Estimated by a model fitted to DFT

When the Na_Hf–Sn_Hf pair in monoclinic hafnium oxide is calculated with surrogate HSE06, the association energy (isolated defects minus complex) for Na_Hf^+ + Sn_Hf^0 -> (Na_Hf–Sn_Hf)^+ is 0.17 eV.